RhPt3Al2 [Pmc21]
functional: ML-r2SCAN meta-GGA
formation energy: -0.86 eV per atom

monolayer MoSi2N4/Mo(100)
functional: ML-r2SCAN+rVV10
unrelaxed work of separation: 1.06 J/m²

rhombohedral NbAl3O6 [R-3], V_Al migration, ion charge: 3, path: the easiest
functional: ML-HSE06 on a learned potential's paths
migration barrier: 1.59 eV

orthorhombic CuN2O6 [Pbca]
functional: ML-HSE06 hybrid DFT
predicted band gap: 3.97 eV

rhombohedral Ba6ScYB6O18 [R-3]
functional: ML-r2SCAN0
predicted band gap: 7.44 eV

monoclinic In5P3Te3 [Pc]
functional: ML-r2SCAN and r2SCAN+rVV10
static dielectric constant: 13.8

crystalline W3Zn on amorphous Al2O3
functional: ML-r2SCAN meta-GGA
remark: a learned potential made the glass
unrelaxed work of separation: 2.42 J/m²

Mo3Ga(100)/cubic CdS(110) junction
functional: ML-r2SCAN+rVV10
remark: this method failed a lab check
work of separation: 2.10 J/m²